Learned estimates of DFT results for real and hypothetical materials (not simulated directly).

| Crystal | Symmetry | Method | Effective mass (holes) [m_0] |
|---|---|---|---|
| triclinic europium lead oxide (Eu2Pb2O7) | P1 | ML-r²SCAN+U | 5.0 |
| trigonal YPtAsO6 | P312 | ML-r2SCAN | 3.8 |
| BaMgCdBiAs | Cmc21 | ML-r²SCAN+rVV10 | 0.34 |
| SrCaCr18Ga6O38 | P21 | ML-r²SCAN+U | 21.2 |
| triclinic Y2MoO5(O2) | P-1 | ML-r²SCAN+rVV10 | 7.2 |
| rhombohedral AlSiS | R-3m | ML-r2SCAN | 0.55 |
| Li2Ba2USe5 | C2/m | ML-r²SCAN+rVV10 | 2.75 |
| K4AuI2Br | P2/m | ML-r²SCAN+rVV10 | 3.4 |
| RbAgCeTe3 | P21/m | ML-r²SCAN+rVV10 | 1.95 |
| orthorhombic potassium lutetium nitride (K3LuN2) | Ibam | ML-r²SCAN+rVV10 | 1.97 |
| Zn(SeCN)2·4H2O | P21/c | ML-r²SCAN+rVV10 | 3.09 |
| triclinic magnesium aluminum ruthenium oxide (MgAl2RuO6) | P1 | ML-r²SCAN+U | 5.3 |
| rhombohedral potassium ruthenium chloride (K2RuCl5) | R3c | ML-r²SCAN+U+rVV10 | 6.6 |
| Cs2AgAlF6 | R-3m | ML-r2SCAN | 21.9 |
| K2CeNpN4 | P2/m | ML-r2SCAN | 2.70 |
| LaSnTaO6 | P2/c | ML-r2SCAN | 4.4 |